GdYGaHf₃N₃ [Cm] / an ML model of the bands' velocities (r2SCAN, with PBEsol's spin-orbit correction) / plasma energy in r2SCAN 2.95 eV
Ca₈Mg₂Pd [C2/m] / ML-r2SCAN meta-GGA / plasma frequency 3.03 eV
Ir3Pt12Ge [P4/mmm] / ML-r2SCAN meta-GGA / plasma frequency 3.94 eV
Hf₃Cu₂Zn₄ [C2/m] / ML-r2SCAN meta-GGA / plasma frequency 4.30 eV